Surrogate-model predictions

[ML-HSE06] o-HfO2 (Pca21), Cd on the Hf site paired with Sr substituting for Hf (remark: shallow levels aren't counted): -1/-2 charge-state transition energy above the VBM = 1.21 eV
[ML-estimated HSE06] alpha-Al2O3 (R-3c), Ag substituting for Al in the first coordination shell of a single F interstitial: binding energy (positive if they attract) (Ag_Al(-1) + F_i(-1) → Ag_Al–F_i(-2)) = 0.47 eV
[ML-estimated HSE06] 4H-SiC, Be-on-C substitution with one Ti atom in place of a host Si atom as its nearest neighbour: fixed-charge binding energy (q = -1) = 0.66 eV
[ML-predicted r2SCAN] GaN (P63mc), Zn migration by the interstitial mechanism, wurtzite, charge 0: migration barrier = 0.71 eV